Estimates for ideal, clean interfaces

Task: estimate the surrogate r2SCAN+rVV10 result for orthorhombic Hf3AlN(021) covered by cubic V(100).
Answer: work of interfacial separation 4.05 J m⁻²

Task: estimate the surrogate r2SCAN+rVV10 result for Fdd2 Ba3P4(010) on Fm-3m KH(110).
Answer: work of interfacial separation 0.56 J m⁻²

Task: estimate the surrogate r2SCAN+rVV10 result for R-3m LiPb(01-12) on Cmc21 Si2N2O(010) (remark: this method failed a lab check: work of separation).
Answer: work of interfacial separation 1.75 J m⁻²

Q: What does surrogate r2SCAN+rVV10 give for cubic VN(100) covered by cubic LaPd3(100)?
A: The work of interfacial separation is 2.39 J m⁻².